MoNi3O6 (R-3); ML-r2SCAN; mh*: 4.1 m0
In2OTi2 (P-3m1); ML-r2SCAN; intrinsic resistivity at 300 K: 40.3 μΩ cm
KNiF3 (Pm-3m), neutral K vacancy, K-rich; ML-r²SCAN+U; energy of formation: 6.45 eV
IrLa2Si3 (115) surface (Fddd); ML-RPBE; S adsorption energy (RPBE): -2.22 eV
Pmc21 ScAlN2(100) [wurtzite (11-20)]/Pna21 CdGeN2(010) interface; ML-r²SCAN+rVV10 with HSE06 band edges; valence band step from the substrate to the film: 0.05 eV
Zn7CdCu16Ge8S32 (P-1); ML-r2SCAN; optical dielectric constant: 8.3
AgHf2Ni (P4/mmm); ML-r2SCAN; ΔHf: -0.13 eV atom⁻¹
interface of SrHfxTi1−xO3 (x = 0.5) with BaxPb1−xTiO3 (x = 0.5) grown on PbZr0.75Sn0.25O3(001); an ML model of a dielectric-dependent hybrid+SOC (remark: this method failed a lab check); valence band step from the second layer to the first layer: -0.83 eV
Al2AsBa5In2Te4Y10 (Cmcm); ML-r2SCAN; Drude plasma energy ħΩ_p: 1.40 eV
Ti alloyed with Zr (T = 500 K); ML-r2SCAN; GB segregation free energy: -0.17 eV
AsCs4H (C2/c); ML-r²SCAN+rVV10; mh*: 3.3 m0
amorphous Ta0.9La0.1O2.4–GaAs interface; ML-r²SCAN with hybrid band edges (remark: a learned potential made the glass; this method failed a lab check); conduction band offset (insulator relative to the semiconductor): 1.24 eV
Cu4Au3Zn (Immm); ML-r2SCAN; predicted band-gap energy: 0.00 eV
TaRuPd2 (P4/mmm), (221) surface; ML-r2SCAN; E_vac − EF: 4.54 eV
GeSiTi (C2/c), one germanium and one silicon atom with their lattice sites swapped, charge: 0; ML-r2SCAN; total energy change on exchanging the positions of two nearby atoms: 0.00 eV
crystalline TaVN2 on amorphous SiO2; ML-r2SCAN (remark: a learned potential made the glass); rigid work of separation: 1.15 J m-2
amorphous Sb13As9Se78; an ML model of a learned potential; mass density ρm: 4.56 g/cm^3
La3YGa4Pd7 (Fmmm), (001) surface; ML-r2SCAN; E_vac − EF: 3.13 eV
non-crystalline Ge–As–Sb–S (9 at.% Ge, 35 at.% As, 23 at.% Sb and 33 at.% S); an ML model of a learned potential; mass density ρm: 4.30 g/cm^3
Fr2HgCdF6 (P21/c); ML-r²SCAN+rVV10; incompressibility: 60 GPa
Ag alloyed with In (T = 450 K); ML-r2SCAN; GB segregation free energy: -0.14 eV
non-crystalline Sr-Si-O-N (cation ratio Sr:Si = 54:46, N/(N+O) = 0.3); ML-r2SCAN (remark: a learned potential made the glass); predicted band gap including tail states: 2.74 eV
Hf4In12Y (Im-3m); ML-r2SCAN; ΔHf: -0.18 eV atom⁻¹
non-crystalline Ga–Si–As–Se (6 at.% Ga, 31 at.% Si, 9 at.% As and 54 at.% Se); ML-r²SCAN+D3 (remark: a learned potential made the glass); ΔEf: -0.31 eV atom⁻¹